{"compound": "NbCo4Al", "space_group": "F-43m, no. 216", "method": "ML-r2SCAN", "L*": 79.9}
{"compound": "BaAg2Pt4", "space_group": "I4/mmm, no. 139", "method": "ML-r2SCAN", "L*": 76.8}
{"compound": "BaSb3S6", "space_group": "P6_3/mcm, no. 193", "method": "ML-r2SCAN", "L*": 63.2}
{"compound": "Sc5Zn2Ni2Al", "space_group": "P4/mbm, no. 127", "method": "ML-r2SCAN", "L*": 77.7}
{"compound": "LaPt2Al2", "space_group": "I4/mmm, no. 139", "method": "ML-r2SCAN", "L*": 80.8}
{"compound": "AuAg6Cu6", "space_group": "Immm, no. 71", "method": "ML-r2SCAN", "L*": 88.2}
{"compound": "ZrPdRhGa", "space_group": "I-4m2", "method": "ML-r2SCAN", "L*": 77.7}
{"compound": "Ca2MgBeBi4", "space_group": "I-4m2, no. 119", "method": "ML-r²SCAN+rVV10", "L*": 67.1}
{"compound": "Ti8Al3Ir3C12", "space_group": "P-1, no. 2", "method": "ML-r2SCAN", "L*": 73.5}
{"compound": "Ca2YPd4Ge3", "space_group": "P-4m2, no. 115", "method": "ML-r2SCAN", "L*": 75.3}
{"compound": "FePt3Al4", "space_group": "P4/mmm, no. 123", "method": "ML-r2SCAN", "L*": 76.1}
{"compound": "Y2Pt3AuO12", "space_group": "I4mm, no. 107", "method": "ML-r2SCAN", "L*": 50.2}
{"compound": "SnCu2Rh", "space_group": "R-3m, no. 166", "method": "ML-r2SCAN", "L*": 76.7}
{"compound": "CaAg2Sn3", "space_group": "Immm, no. 71", "method": "ML-r2SCAN", "L*": 86.8}
{"compound": "YTiNi2In4", "space_group": "Amm2, no. 38", "method": "ML-r2SCAN", "L*": 76.9}
{"compound": "La4MgGe3", "space_group": "P-3, no. 147", "method": "ML-r2SCAN", "L*": 74.9}